Surrogate-model predictions

| formula | symmetry | system | functional | remark | result |
|---|---|---|---|---|---|
| alpha-Al2O3 | R-3c | nearest-neighbor pair of an O_i interstitial and substitutional W on the Al sublattice | ML-HSE06 | - | binding energy associated with W_Al(+1) + O_i(-2) → W_Al–O_i(-1) 2.05 eV |
| monoclinic HfO2 | P21/c | single C atom replacing Hf and the S_O substitutional defect side by side | ML-estimated HSE06 | shallow levels aren't counted | +8/+6 ionization level above the VBM 0.3 eV |
| 4H-SiC | - | 1NN complex of Sb on the C sublattice with Sb substituting for Si | ML-HSE06 | - | binding energy at E_F = the valence band's top -0.84 eV |